At the ML-r2SCAN+rVV10 with HSE06 band edges level, the rhombohedral InSe(0001)/cubic SiGe(110) heterointerface shows a VBM of the film relative to the substrate of -0.50 eV.